At the ML-r2SCAN with HSE06 band edges level, a nitrogen-on-sulfur substitution in monoclinic Ca2P2S6 in P2_1/c, monoclinic (remark: further charges may be stable) shows an E_CBM - E(0/1-) of 3.2 eV.

According to ML-r2SCAN with HSE06 band edges, an antimony-on-germanium substitution in monoclinic CdCu2GeSSe3 in Cm, monoclinic (remark: further charges may be stable) has an E_CBM - E(0/1-) of 0.0 eV.